1. ordered ZrGe$_{0.5}$Si$_{0.5}$ (P2$_{1}$/m), neutral missing Si atom (v$_\text{Si}$), Si-rich: ML-r2SCAN formation energy 2.78 eV